Rough figures, taken from calculations and perturbed at random.

At the approximate r2SCAN meta-GGA level, the activation energy of diffusion for Ir-vacancy-assisted migration of Ir-site Mo in fcc Ir is about 4.85 eV.
The approximate HSE06 + spin-orbit coupling prediction for the ΔSBH for electrons of substitutional Al on Si site 20, coordinated by 6 Ti and 4 Si, on the film side of the interface between Si and amorphous Ti0.50Si0.50 (wide sample 3) is -0.03 eV.
Applied to the interface between crystalline CuNb and a-HfSiO4, with 4.5 interfacial O atoms per nm² (remark: a learned potential made the glass), approximate r2SCAN meta-GGA gives the unrelaxed W_sep as 2.39 J m-2.
Using approximate r2SCAN meta-GGA, we find that the upper bound on the 3D migration barrier for Ru migration by the interstitial mechanism in ZrSiO4 (I41/amd, zircon-type, charge +2) (remark: At the highest saddle the closed shell isn't the lowest electronic state; If the spin changes on the way, to 2 unpaired electrons, the barrier in r2SCAN could be as low as 1.82 eV; If the spin changes on the way, to 2 unpaired electrons, the barrier in HSE06 could be as low as 1.93 eV) is about 4.11 eV.
Within the approximate HSE06 + spin-orbit coupling approximation, the conduction band offset ΔEc (positive if lower in the first layer) for the Al0.375Ga0.625As0.875P0.125–Al0.125Ga0.875As heterointerface grown on GaAs(001) takes the value -0.23 eV.
